Predictions of a model fitted to DFT for known or invented materials.

La5Ga3Cu3Ni6Ge6 (C2/m) | ML-DFT (r2SCAN) | CIELAB lightness L*: 75.0
YSc2BaS (P4/mmm) | ML-DFT (r2SCAN) | CIELAB lightness L*: 74.3
CaNiAuGa2 (P4/nmm) | ML-DFT (r2SCAN) | CIELAB lightness L*: 84.8
YInFe5Si2 (P4/mmm) | ML-DFT (r2SCAN) | CIELAB lightness L*: 77.7
Cs9AuO (Cmmm) | ML-DFT (r2SCAN) | CIELAB lightness L*: 50.5
Hf2Te2Se (P-3m1) | ML-r2SCAN+rVV10 | CIELAB lightness L*: 68.4
CaRhSi2 (P4/nmm) | ML-DFT (r2SCAN) | CIELAB lightness L*: 81.8
Sc6IrSb (Pm-3m) | ML-DFT (r2SCAN) | CIELAB lightness L*: 74.0
Nb6RuAg (Pm-3) | ML-DFT (r2SCAN) | CIELAB lightness L*: 85.5
In2Sn (Pnma) | ML-DFT (r2SCAN) | CIELAB lightness L*: 94.6
La14Sc7TaNb10 (C2/m) | ML-DFT (r2SCAN) | CIELAB lightness L*: 83.2
AgNbS2 (P63/mmc) | ML-DFT (r2SCAN) | CIELAB lightness L*: 66.3